Properties predicted by machine learning for materials that may not exist (not first-principles results).

ML-r2SCAN+rVV10 predicts that the (001) surface of AgIn2AsTe2 (I-4m2) has an ionization energy of 5.20 eV. ML-r2SCAN+rVV10 with HSE06 band edges gives a hexagonal WC (10-10)/cubic PbS (100) stack (remark: this method failed a lab check) an E_c − E_F at the interface of 0.36 eV.